Approximate values from a learned model for materials that may not exist:

ML-r2SCAN+rVV10 run on Ta4CdP2O16 (Pmn21) (remark: without LO-TO splitting) finished: highest Γ-point phonon frequency = 1155 cm-1
ML-r2SCAN+rVV10 run on Ni2GeSiAs4 (P-62m) (remark: without LO-TO splitting) finished: highest Γ-point phonon frequency = 392 cm-1
ML-r2SCAN+U run on CaNiTi2O6 (R3) (remark: without LO-TO splitting) finished: highest Γ-point phonon frequency = 724 cm-1
ML-r2SCAN+rVV10 run on Ba2AgSb (Fm-3m) (remark: without LO-TO splitting) finished: highest Γ-point phonon frequency = 105 cm-1
ML-r2SCAN+rVV10 run on HfTi2O6 (Pbcn) (remark: without LO-TO splitting) finished: highest Γ-point phonon frequency = 838 cm-1
ML-r2SCAN+U+rVV10 run on YMnInBr6 (R32) (remark: without LO-TO splitting) finished: highest Γ-point phonon frequency = 212 cm-1
ML-r2SCANh run on Zr2PoO6 (C2/c) (remark: without LO-TO splitting) finished: highest Γ-point phonon frequency = 746 cm-1
ML-r2SCANh run on Cs2Mo3O10 (C2/c) (remark: without LO-TO splitting) finished: highest Γ-point phonon frequency = 994 cm-1
ML-r2SCAN meta-GGA run on Sc7Cu8RhS16 (Fm-3m) (remark: without LO-TO splitting) finished: highest Γ-point phonon frequency = 377 cm-1
ML-HSEsol run on Na2AgTaS4 (Fddd) (remark: without LO-TO splitting) finished: highest Γ-point phonon frequency = 436 cm-1
ML-r2SCAN+U run on V3Si3IrRu2O18 (P4/mmm) (remark: without LO-TO splitting) finished: highest Γ-point phonon frequency = 943 cm-1
ML-HSE06 hybrid DFT run on PbSn7O16 (Immm) (remark: without LO-TO splitting) finished: highest Γ-point phonon frequency = 780 cm-1
ML-r2SCAN meta-GGA run on SnY2MnS5 (I4/mcm) (remark: without LO-TO splitting) finished: highest Γ-point phonon frequency = 366 cm-1
ML-r2SCAN meta-GGA run on SrNdGaO4 (Pna21) (remark: without LO-TO splitting) finished: highest Γ-point phonon frequency = 716 cm-1
ML-r2SCAN meta-GGA run on Mg3CdO4 (R-3m) (remark: without LO-TO splitting) finished: highest Γ-point phonon frequency = 611 cm-1
ML-r2SCAN meta-GGA run on In7Sn (Fm-3m) (remark: without LO-TO splitting) finished: highest Γ-point phonon frequency = 129 cm-1
ML-r2SCAN meta-GGA run on Sr3YSc5S9 (C2/m) (remark: without LO-TO splitting) finished: highest Γ-point phonon frequency = 332 cm-1
ML-r2SCAN meta-GGA run on TiNbGaGe (R-3m) (remark: without LO-TO splitting) finished: highest Γ-point phonon frequency = 293 cm-1
ML-r2SCAN meta-GGA run on BaSb2P2Pb2O14 (P-1) (remark: without LO-TO splitting) finished: highest Γ-point phonon frequency = 1049 cm-1
ML-r2SCAN+rVV10 run on Ca2ZnN2 (Cmc21) (remark: without LO-TO splitting) finished: highest Γ-point phonon frequency = 556 cm-1
ML-r2SCAN meta-GGA run on Ag2MgSnTe4 (I-4) (remark: without LO-TO splitting) finished: highest Γ-point phonon frequency = 242 cm-1
ML-r2SCAN meta-GGA run on In4Sb2O9 (P-3c1) (remark: without LO-TO splitting) finished: highest Γ-point phonon frequency = 647 cm-1
ML-r2SCAN+rVV10 run on NaInSnSb (R-3m) (remark: without LO-TO splitting) finished: highest Γ-point phonon frequency = 184 cm-1
ML-r2SCAN meta-GGA run on Hf4Si3Ni2Ge2 (Cmce) (remark: without LO-TO splitting) finished: highest Γ-point phonon frequency = 405 cm-1